# Predictions of a model fitted to DFT for materials that may not exist (not first-principles results)

amorphous IGTO (Sn:Ga:In = 56:22:22) by ML-r2SCAN+rVV10 (remark: a learned potential made the glass) → density (d) 6.4 g/cm3